Machine-learning estimates, not calculations

ML-estimated HSE06 hybrid DFT predicts that the Re–Ni complex (Re$_{\mathrm{W}}$–Ni$_{\mathrm{i}}$) in 2H-WSe$_2$ in P6$_3$/mmc, #194 has a binding energy (positive if they attract) (between neutral defects) of 0.17 eV.